These calculated values have been blurred a little, so none is exact

| crystal | space group | case | method | remark | result |
|---|---|---|---|---|---|
| monoclinic HfO<sub>2</sub> | P2<sub>1</sub>/c, #14 | interstitial F atom neighboring an Y substitutional on Hf (F<sub>i</sub>–Y<sub>Hf</sub>) | approximate HSE06 | Y_Hf–F_i(0) can rearrange into a lower defect; the host may rearrange around Y_Hf–F_i(0); the host may rearrange around Y_Hf–F_i(-1); Y_Hf–F_i can rearrange into a lower defect | (0/−) acceptor level above the valence band 0.78 eV |
| monoclinic Ga<sub>2</sub>O<sub>3</sub> | - | Fe substitutional on Ga neighboring a C substitutional on O (Fe<sub>Ga</sub>–C<sub>O</sub>) | approximate HSE06 | - | binding energy of the complex (positive means attraction) for (C<sub>O</sub>–Fe<sub>Ga</sub>) (q = +1) from C<sub>O</sub> (q = +1) + Fe<sub>Ga</sub> (q = 0) 1.12 eV |